Machine-learning estimates, not calculations

Compound; Method; Remark; W_sep [J m⁻²]
MAX-phase V2GaC(10-10)/K2NiF4-type Ba2ZrS4(110) stack; estimated r²SCAN+rVV10; this method failed a lab check: work of separation; 0.93